These calculated values have been blurred a little, so none is exact.

The approximate r2SCAN meta-GGA highest transition-state energy among solute hops for V(Ta)-mediated Cu(Ta) diffusion in bcc tantalum is 1.4 eV.
Question: For CdS (110) (F-43m) grown on BaSiO3 (001) (P2_12_12_1), what is the Ec(CdS) - Ec(BaSiO3) in approximate r2SCAN+rVV10 with HSE06 band edges? Answer: -2.2 eV.
As for interstitial H at the Si0.5Ge0.5/Si(111) interface (0.65×10¹⁴ per cm²) (remark: the alloy is an ordered stand-in), the interfacial segregation energy relative to bulk Si0.5Ge0.5 with approximate r2SCAN meta-GGA comes out at about -0.01 eV.
Method: approximate r2SCAN meta-GGA; property: lowest total energy found for defects 4.21 Å apart minus that of the nearest pair in the +3 charge state; structure: Al on Mg's site next to Ti on Mg's site in MgO (Fm-3m); value: -0.02 eV.
Using approximate r2SCAN+rVV10 with HSE06 band edges, we find that the Ev(RbSmS2) - Ev(Bi2GeTe4) for R-3m RbSmS2(0001) on R-3m Bi2GeTe4(0001) (remark: 4f levels left out) is 0.51 eV.
The approximate r2SCAN meta-GGA value of the Eb (solute–vacancy, positive = attractive) for Mo migration by the vacancy mechanism in Ag (Fm-3m, fcc, on Ag's site, paired with a vacancy of Ag) is 0.10 eV.
The approximate HSE06 hybrid DFT number for the pairing energy (> 0 is attractive) for neutral pair from neutral constituents of a nearest-neighbor Sr(La)–Sr(La) pair in rhombohedral lanthanum aluminate is 0.14 eV.
For reference, the approximate r2SCAN meta-GGA segregation energy relative to bulk silicon for Se substituting for Ge or Si at the Si0.5Ge0.5/Si(110) heterointerface (1.19×10¹⁴ per cm²) (remark: the alloy is an ordered stand-in) is 0.0 eV.
If approximate HSE06 hybrid DFT is used for Li on Zn's site next to N on Se's site in zinc-blende ZnSe (F-43m), the resulting pairing energy (> 0 is attractive) for neutral pair from neutral constituents is 1.09 eV.
The approximate r2SCAN meta-GGA functional places the energy to move the impurity from the main interface site to the Ga site in the fifth GaN atomic layer for Mg incorporated on Al or Ga sites at the AlN/GaN(0001) heterojunction interface (2.85×10¹⁴ per cm²) at about 0.1 eV.
For the highest transition-state energy among solute hops of V(Al)-mediated Sc(Al) diffusion in θ-alumina (q=-3), approximate r2SCAN meta-GGA yields about 1.24 eV.
Our approximate HSE06 hybrid DFT estimate of the interfacial segregation energy relative to bulk Al0.25Ga0.75As for Cu_i at the Al0.25Ga0.75As/GaAs(001) heterointerface (1.56×10¹⁴ per cm²) is about -0.03 eV.
The approximate r2SCAN+rVV10 with HSE06 band edges number for the Ec(WSe2) - Ec(BiOI) of monolayer WSe2 stacked on monolayer BiOI is 1.5 eV.
Within the approximate r2SCAN with HSE06 band edges approximation, the n-type SBH for Hf in contact with β-Ga2O3 (001) (remark: this method failed its lab check) takes the value 0.34 eV.
What does approximate r2SCAN meta-GGA give for the E_seg per defect of a Σ5(210) copper grain boundary with co-segregated interstitial boron (site 1) and interstitial hydrogen (site 3)? about -0.60 eV.
If you need the upper bound to the energy barrier for migration in three dimensions for B diffusing interstitially in zinc oxide (q=+3), approximate r2SCAN meta-GGA gives 1.15 eV.
In approximate HSE06 hybrid DFT, the pairing energy (> 0 is attractive) for neutral pair from neutral constituents associated with interstitial C next to interstitial O in diamond cubic Si (Fd-3m) is 1.77 eV.
